ML-HSE06 + SOC gives the In0.1875Al0.8125As0.625P0.375–In0.3125Al0.6875P heterointerface on a (110) Ge substrate a predicted bandgap of In0.1875Al0.8125As0.625P0.375 of 2.0 eV. ML-r2SCAN gives Sr2Ag4AlGe3 in P-4m2 an absorptive part of the interband relative permittivity at 3 eV of 8. ML-r2SCAN gives Bi2La2Ca in #62 a Fermi-level density of states of 0.31 per eV per atom. ML-r2SCAN gives ZrCaTeO6 in #24 an unsigned hydrostatic piezo coefficient dh of 0.0 pC/N. ML-r2SCAN gives BaAuAgNi in #12 a Poisson's ratio (μ) of 0.33. ML-r2SCAN predicts that VTaO5 in #63 (at a temperature of 300 K) has a median mean free path Λ of thermal energy carriers of 14 nm. ML-r2SCAN gives Au6Pd19Sn4Hf3 in #44 an avg. Im ε_inter for λ from 800 to 2500 nm of 41. ML-r2SCAN with HSE06 band edges predicts that Zr incorporated on the Y sublattice (ZrY) in TaYO4 in #63 (growth conditions giving the lowest defect formation energy) (remark: further charges may be stable) has a defect formation energy ΔHD,q (q = -1, EF = EV) of 6.0 eV. ML-r2SCAN predicts that SrLaTiN3 in P4/nmm (at 300 K) has an off-diagonal contribution to lattice thermal conductivity in percent of 4. ML-r2SCAN+rVV10 predicts that La8P3S3Se in #166 has a reflectivity at the dip wavelength of 13 %. ML-r2SCAN predicts that Ga4NiW3 in #6 has a root mean square (RMS) electron velocity on the Fermi surface of 3.4 ×10⁵ m/s. ML-r2SCAN predicts that Ti3Ta3Sc4N10 in #166 has a R(650 nm) of 78 %.